Surrogate-model predictions

formula; method; remark; result
Fm-3m PrH2(111) on R-3m Bi2Te2Se(0001); ML-r2SCAN+rVV10; this method failed a lab check: work of separation; work of separation per unit area 0.66 J/m^2
Ti₂AlN(0001) on top of diyttrium carbide (101̄4); ML-r2SCAN+rVV10; -; work of separation per unit area 2.69 J/m^2
P63/mmc Ti2GaC(10-10) on P63/mmc Be(0001); ML-r2SCAN+rVV10; -; work of separation per unit area 1.94 J/m^2
SrN₂O₆(100) on top of CaGeN₂(001); ML-r2SCAN+rVV10; -; work of separation per unit area 1.13 J/m^2
copper monotelluride (001) on top of TbMg(100); ML-r2SCAN+rVV10; -; work of separation per unit area 2.2 J/m^2
tetragonal lead titanate (100) on top of SrZn₂P₂(0001); ML-r2SCAN+rVV10; -; work of separation per unit area 0.91 J/m^2
Ca₃GeO(110) on top of Ca₃SiO(110); ML-r2SCAN+rVV10; -; work of separation per unit area 2.2 J/m^2
interface between AgMg(110) and aluminum nitride (101̄0); ML-r2SCAN+rVV10; this method failed its lab check; interface separation energy 1.76 J/m^2
Hf₂N₂S(0001) on top of barium trisulfide (100); ML-r2SCAN+rVV10; -; work of separation per unit area 0.54 J/m^2
interface between antimony(0001) and sodium oxide (111); ML-r2SCAN+rVV10; this method failed a lab check: a work of adhesion's change between two substrates; interface separation energy 0.34 J/m^2
dimolybdenum nitride (001) on top of aluminum antimonide (100); ML-r2SCAN+rVV10; this method failed a lab check: work of separation; work of separation per unit area 2.21 J/m^2
Pm-3m VIr3(110) on P42/mnm MgF2(110); ML-r2SCAN+rVV10; this method failed a lab check: work of separation; work of separation per unit area 0.81 J/m^2
copper germanium telluride (121) on top of SrGa₄O₇(100); ML-r2SCAN+rVV10; this method failed a lab check: work of separation; work of separation per unit area 1.02 J/m^2
lanthanum niobate (110) on top of zinc monoantimonide (001); ML-r2SCAN+rVV10; -; work of separation per unit area 0.4 J/m^2
Sc₃InN(100) on top of Nb₄N₅(001); ML-r2SCAN+rVV10; -; work of separation per unit area 4.09 J/m^2
LaNi₂(111) on top of rubidium azide (001); ML-r2SCAN+rVV10; this method failed a lab check: work of separation; work of separation per unit area 0.88 J/m^2
interface between gallium(010) and Ta-terminated tungsten carbide-structured tantalum nitride (101̄2); ML-r2SCAN+rVV10; this method has passed no lab check, and failed one on pairs that react; interface separation energy 3.39 J/m^2
Pm-3m SrMg(100) on Pmn21 WTe2(001); ML-r2SCAN+rVV10; -; work of separation per unit area 1.17 J/m^2
F-43m AlP(110) on Fd-3m Co3O4(110); ML-r2SCAN+rVV10; -; work of separation per unit area 2.72 J/m^2
KHoS₂(101̄4) on top of Cu₂HgSiTe₄(110); ML-r2SCAN+rVV10; -; work of separation per unit area 0.48 J/m^2
zirconium dihydride (101) on top of ditungsten carbide (010); ML-r2SCAN+rVV10; -; work of separation per unit area 3.43 J/m^2
CoPt(100) on top of titanium nitride (100); ML-r2SCAN+rVV10; -; work of separation per unit area 2.86 J/m^2
interface between Cu₃Au(111) and Ga-terminated Ti₂GaC(0001); ML-r2SCAN+rVV10; this method has passed no lab check, and failed one on pairs that react; interface separation energy 2.85 J/m^2
Pnma PdGe(111) on P63/mmc PtSb(10-10); ML-r2SCAN+rVV10; -; work of separation per unit area 1.6 J/m^2